Approximate values from a learned model for known or invented materials

According to ML-r2SCAN, Sr2Al6Si7Pt28 in Pmmm has a density of states at the Fermi level of 0.259 per eV per atom.